It is well established that the ML-estimated band gap of LuAl3Pd3Se12 is 1.19 eV.

At ambient conditions the ML-estimated fundamental band gap of Ca₄Sm₂S₉Cu₂ is 1.98 electronvolts.

Subject: CsInBi₀.₀₆Cr₃.₉₄S₈ ML-estimated fundamental band gap
Hi, the value is 0.71 electron volts.

Co2SnGe2S6O datasheet
ML-estimated band gap (typ.): 1.7 eV

For Sc₂CdO₄, the room-temperature ML-estimated band gap E_g is 5.00 eV.

EuGe₄Ir₄Se₂ sample notes — ML-estimated band gap should be 0.20 eV.

<!-- Sr₂.₉₁Ba₀.₀₉ErNb₃O₁₂ ML-estimated band gap energy: 4.17 electron volts -->

props['Al₀.₅₄In₀.₄₆N']['ML-estimated band gap'] = '3.00 electron-volts'

Q: What is the ML-estimated band gap of Ba8La3Nb7O30?
A: 4.34 electronvolts.

The ML-estimated band-gap energy shown by NaSr₀.₈Ba₀.₂As is 1.7 electronvolts.

Zn₀.₄₉Mg₀.₅₁Ga₂O₄, ML-estimated band gap energy: 4.9 electron volts (RT)

One useful number: Al₀.₉Cu₁.₃Se₁.₇ has an ML-estimated band gap of 2.5 eV.